Output of a DFT surrogate for possibly hypothetical materials

ML-r2SCANh predicts that trigonal Mg1 O3 Pd1 (P-31c, #163) has an electronic permittivity of 6.04. ML-r2SCAN+rVV10 gives I4/mmm TaNi2(110) on P-3m1 Nd2O3(0001) (remark: this method failed a lab check) a work of separation of 2.01 J/m². ML-r2SCAN+rVV10 predicts that monoclinic I6 Sr2 Y1 (C2/m, #12) has a mean electron effective mass of 1.04 electron masses. an ML model of a dielectric-dependent hybrid + spin-orbit coupling predicts that a BaxCa1−xZrO3 (x = 0.5)/LaScO3 heterostructure on PbZrO3(001) (remark: this method failed a lab check) has a hole barrier from the first layer into the second of -0.49 eV.